{"formula": "NaLu12Th2Te18", "sg": "Pmm2", "case": "(102) surface", "xc": "ML-r2SCAN", "WF [eV]": 3.44}